rhombohedral RbDyO$_{2}$ (10-11)/zircon-type HfSiO$_{4}$ (101) junction | ML-r2SCAN+rVV10 with HSE06 band edges (remark: 4f levels left out) | valence band discontinuity ΔE$_{v}$ (positive if higher in RbDyO$_{2}$): 0.15 eV
Zr$_{2}$YO (10-10) [P6$_{3}$/mmc] | ML-BEEF-vdW, on RPBE's structures | energy of adsorption E$_{ad}$ of oxygen at the BEEF-vdW level: -3.46 eV